Estimates from a network trained on simulations for real and hypothetical materials.

[ML-HSE06 with spin–orbit coupling] In0.0625Al0.6875Ga0.25As/Hg0.3125Zn0.5Mg0.1875S0.5625Te0.4375 heterostructure, coherently strained to (110)-oriented GaAs (remark: this method failed a lab check): ΔEv (first layer relative to the second layer) = -0.01 eV
[ML-HSE06 with spin–orbit coupling] InxGa1−xSb (x = 0.9375)/indium arsenide heterostructure, coherently strained to (001)-oriented InAs0.5Sb0.5 (remark: this method failed a lab check): ΔEv (first layer relative to the second layer) = 0.53 eV